Surrogate-model predictions

[estimated HSE06 hybrid DFT] rutile GeO2 [P42/mnm], F on O's site next to Y on Ge's site: binding energy E_b (> 0 is attractive) for F_O[1+] + Y_Ge[0] → (F_O–Y_Ge)[1+] = 0.67 eV
[estimated HSE06 hybrid DFT] diamond cubic Si [Fd-3m], Be on Si's site next to interstitial Si: binding energy E_b (> 0 is attractive) for Fermi energy at the valence band edge = 3.23 eV
[ML-estimated HSE06 hybrid DFT] m-HfO₂, Ta_Hf–Cuᵢ: binding energy E_b (> 0 is attractive) for neutral defects = 0.66 eV
[ML-predicted HSE06 hybrid DFT] α-Al₂O₃, Sr_Al–Ta_Al: binding energy E_b (> 0 is attractive) for Sr_Al[1+] + Ta_Al[2+] → (Sr_Al–Ta_Al)[3+] = -0.06 eV